Rough figures, taken from calculations and perturbed at random

monoclinic ZrO2, pair made of a La-for-Zr substitution and a Si-for-Zr substitution
functional: approximate HSE06
remark: the host may rearrange around La_Zr–Si_Zr(+1); the host may rearrange around La_Zr–Si_Zr(+2)
transition level above valence band (+2/+1): 0.71 eV